Estimates, from a fitted model

Table. ML-estimated band gap [eV].
SiHgN₂: 2.58
Cd₉NdCe₃P₁₀: 0.74
InSb₀.₈₃P₀.₁₇: 0.22
AgScEuS₃: 1.78
RbAl₉Cd₄S₁₈: 3.72
TmP₂Bi₀.₈In₀.₂O₈: 4.28
rhombohedral LiSc₀.₅Zn₂B₀.₅Cl₂O₃ (R32, no. 155): 5.46
KAl₀.₂₃Mo₁.₇₇O₆: 3.30
Fe₀.₉₉Mn₀.₀₁CuO₂: 1.30
Au₂Na₃Cl₃O₁₂: 3.27
Cu₂ZnSn₀.₆₈Ge₀.₃₂S₄: 1.64
Ag₃.₈₅Li₀.₁₅Bi₂O₅: 2.08
Rb3Nb9(MnSe8)4: 0.71
Ho₄GaSbSe₈.₈₅S₀.₁₅: 1.49
In₄NdNaS₈: 1.99
BiLiSe₂: 0.21
Sr₂.₉₉Eu₀.₀₁Al₂O₆: 5.39
GdRbCl₄: 5.78
In₂Cs₃I₉: 2.35
Eu₃Ag₂Sn₁.₉₇Ge₀.₀₃S₈: 2.02
Sn₉I₂O₈F₁₆: 2.84
SnH₅CI₂.₁₄Br₀.₈₆N₂: 1.78
Sc₈P₂S₁₅: 2.02
KCeGe₀.₉₅Si₀.₀₅Se₄: 2.06